Estimates, from a fitted model

Columns: ML-estimated energy of formation [eV/atom]; ML-estimated room-temperature thermal conductivity [W m⁻¹ K⁻¹]; ML-estimated Debye temperature [K]
Ca2GeF8 is -3.6, 2.19, 374
Co2O3 is -1.3, 17.2, 619
PtGa3 is -0.47, 15.0, 279
MgB4O7 is -2.8, 19.0, 1042
NaZn3Cl7 is -1.6, 0.98, 191
Gd(BrO)3 is -1.5, 1.50, 182
YIO is -3.0, 3.53, 223
Mn1.8Sc1.2N1.95 [I4/mmm] is -1.2, 16.3, 563
Sc5Ge3 is -1.0, 3.56, 427
RbGd3S5 is -2.2, 1.24, 242
S5Sb3 is -0.28, 1.33, 214
SnCl10C6 is -0.30, 1.11, 148
BaLi4Pb3O9 is -1.7, 1.65, 325
Sr3As2 is -1.2, 1.51, 228
Be3As2 is -0.28, 16.2, 495
Bi3Ru is 0.01, 3.38, 135